Surrogate-model predictions

Calculations on I4/mcm W5Si3(101) on I4/mcm TiSb2(112) with ML-estimated r²SCAN+rVV10 yield a work of separation per unit area of 2.83 J m⁻².